Estimated by a model fitted to DFT

We ran surrogate r2SCAN+rVV10 on cubic HoTl(100) deposited on face-centered cubic Au(100) and found that its work of separation is 3.4 J/m².
We ran surrogate r2SCAN+rVV10 on Mg(0001) on Mo-ended Mo3Si(001) (A15 structure) (remark: this method has passed no lab check, and failed one on pairs that react) and found that its work of separation is 2.2 J/m².
When Sn(100) bonded to WSi₂(101) is calculated with surrogate r2SCAN+rVV10 (remark: this method has passed no lab check, and failed one on pairs that react), the work of separation is 1.7 J/m².
When Sr(001) bonded to BaSO₄(100) is calculated with surrogate r2SCAN+rVV10 (remark: this method failed a lab check: a work of adhesion's change between two substrates), the work of separation is 0.9 J/m².
We ran surrogate r2SCAN+rVV10 on cubic YH₂(111) deposited on trigonal Co₂AlSi₂(011̄1) and found that its work of separation is 1.9 J/m².
We ran surrogate r2SCAN+rVV10 on trigonal Sc₂C(0001) deposited on trigonal Mg₃Sb₂(0001) (remark: this method failed a lab check: work of separation) and found that its work of separation is 1.7 J/m².
We ran surrogate r2SCAN+rVV10 on tetragonal CuAu(101) deposited on hexagonal ScB₂(112̄0) and found that its work of separation is 3.3 J/m².
We ran surrogate r2SCAN+rVV10 on P4/mbm YB4(110) on Pm-3m Ti3InN(100) and found that its work of separation is 3.9 J/m².
We ran surrogate r2SCAN+rVV10 on Pm-3m ScPt3(100) on Fm-3m MgS(100) (remark: this method failed a lab check: work of separation) and found that its work of separation is 1.4 J/m².
When cubic ZrRh₃(111) deposited on tetragonal VNi₃(112) is calculated with surrogate r2SCAN+rVV10, the work of separation is 4.9 J/m².
We ran surrogate r2SCAN+rVV10 on cubic ScPt(111) deposited on orthorhombic Ba₂ZnAs₂(110) (remark: this method failed a lab check: work of separation) and found that its work of separation is 1.2 J/m².
When face-centered cubic Pt(111) deposited on cubic GaP(111)B is calculated with surrogate r2SCAN+rVV10 (remark: this method failed a lab check: work of separation), the work of separation is 3.1 J/m².
We ran surrogate r2SCAN+rVV10 on cubic ScPd₃(111) deposited on cubic CaS(100) (remark: this method failed a lab check: work of separation) and found that its work of separation is 1.2 J/m².
We ran surrogate r2SCAN+rVV10 on tetragonal Pt₃Ge(112) deposited on cubic ZnS(110) (remark: this method failed a lab check: work of separation) and found that its work of separation is 1.3 J/m².
When tetragonal YB₄(001) deposited on cubic SrO(100) is calculated with surrogate r2SCAN+rVV10 (remark: this method failed a lab check: work of separation), the work of separation is 2.7 J/m².
When cubic Laves phase LuIr₂(111) deposited on rhombohedral Al₂O₃(011̄2) is calculated with surrogate r2SCAN+rVV10 (remark: this method failed a lab check: work of separation), the work of separation is 1.8 J/m².
When tetragonal Sn(101) deposited on wolframite-type ZnWO₄(110) is calculated with surrogate r2SCAN+rVV10 (remark: this method failed a lab check: work of separation), the work of separation is 0.7 J/m².
We ran surrogate r2SCAN+rVV10 on ζ-Fe2N-type W₂C(101) deposited on cubic HfO₂(111) (remark: this method failed a lab check: work of separation) and found that its work of separation is 1.9 J/m².
When L12 ThRh₃(111) deposited on hexagonal Ti(0001) is calculated with surrogate r2SCAN+rVV10, the work of separation is 5 J/m².
We ran surrogate r2SCAN+rVV10 on Fdd2 Y3Ge5(001) on Fd-3m ZnRh2O4(110) (remark: this method failed a lab check: work of separation) and found that its work of separation is 3.8 J/m².
When TiAl(101) on TaN-ended TaN(10−11) (tungsten carbide structure) is calculated with surrogate r2SCAN+rVV10 (remark: this method has passed no lab check, and failed one on pairs that react), the work of separation is 3.8 J/m².
When hexagonal Be(0001) deposited on TaN(112̄0) [P6̄2m] is calculated with surrogate r2SCAN+rVV10, the work of separation is 2.5 J/m².
When cubic TiN(100) deposited on orthorhombic MoGe₂(001) is calculated with surrogate r2SCAN+rVV10, the work of separation is 2.2 J/m².
We ran surrogate r2SCAN+rVV10 on cubic Rb₂S(110) deposited on cubic LuNiSb(110) and found that its work of separation is 1 J/m².